Surrogate-model predictions

ML-estimated r²SCAN+rVV10 predicts that a Ru (0001) coating on LiYF4 (112) (remark: this method failed a lab check: a work of adhesion's change between two substrates) has a work of separation (WoS) of 0.63 J/m2.
ML-estimated r²SCAN+rVV10 predicts that SrZnF4 (101) [I41/a] covered by ZrIr3 (100) [Pm-3m] (remark: this method failed a lab check: work of separation) has a work of interfacial separation of 1.87 J/m2.
ML-estimated r²SCAN+rVV10 predicts that AgAlTe2 (101) [I-42d] covered by FeSi (110) [P213] has a work of interfacial separation of 1.42 J/m2.
ML-estimated r²SCAN+rVV10 gives SiTe2 (01-11) [P-3m1] covered by La2BiO2 (101) [I4/mmm] a work of interfacial separation of 1.06 J/m2.
ML-estimated r²SCAN+rVV10 gives Pnma Pd3B(010) on Pm-3m RuAl(111) a work of interfacial separation of 3.93 J/m2.
ML-estimated r²SCAN+rVV10 gives Fm-3m SrF2(110) on Fm-3m Cs2TeCl6(110) a work of interfacial separation of 0.19 J/m2.
ML-estimated r²SCAN+rVV10 gives ZnAs2 (100) [P21/c] covered by ScGe2 (010) [Cmcm] (remark: this method failed a lab check: work of separation) a work of interfacial separation of 1.21 J/m2.
ML-estimated r²SCAN+rVV10 gives Ti2C (110) [Fd-3m] covered by W (110) [Im-3m] a work of interfacial separation of 4.31 J/m2.
ML-estimated r²SCAN+rVV10 gives SrCuAs (10-10) [P63/mmc] covered by NiB (010) [Cmcm] (remark: this method failed a lab check: work of separation) a work of interfacial separation of 1.58 J/m2.
ML-estimated r²SCAN+rVV10 predicts that AlInP2 (100) [P-4m2] [zincblende (110)] covered by Ba2Nb5O9 (001) [P4/mmm] (remark: this method failed a lab check: work of separation) has a work of interfacial separation of 0.92 J/m2.
ML-estimated r²SCAN+rVV10 predicts that Li3NbO4 (100) [I-43m] covered by SrS (100) [Fm-3m] has a work of interfacial separation of 0.48 J/m2.
ML-estimated r²SCAN+rVV10 gives Ru (10-11) [P63/mmc] covered by LaPb3 (110) [Pm-3m] a work of interfacial separation of 2.85 J/m2.